ML-r2SCAN+rVV10 shifted to the HSE06 gap predicts that Sn2HgMn2Te5 [I-4m2] has a direct absorption at 589 nm of 34 per μm.
ML-r2SCAN shifted to the HSE06 gap predicts that AgCaRhF6 [P4_2nm] has a direct absorption at 589 nm of 0 per μm.
ML-r2SCAN+U shifted to the HSE06 gap gives Zn2MnTe3O8 [C2/m] a direct absorption at 589 nm of 0 per μm.
ML-r2SCAN shifted to the HSE06 gap predicts that Rb3ScAc2O6 [P-3m1] has a direct absorption at 589 nm of 0 per μm.
ML-r2SCAN+U shifted to the HSE06 gap predicts that CrTi2(SbO4)3 [Pmmn] has a direct absorption at 589 nm of 0 per μm.
ML-r2SCAN shifted to the HSE06 gap gives TiGe53 [F-43m] a direct absorption at 589 nm of 24 per μm.
ML-r2SCAN+rVV10 shifted to the HSE06 gap predicts that Mn3(TeO3)2Br2 [C2/m] has a direct absorption at 589 nm of 0 per μm.
ML-r2SCAN shifted to the HSE06 gap + spin-orbit coupling gives Rb2SrI2Cl2 [I4/mmm] a direct absorption at 589 nm of 0 per μm.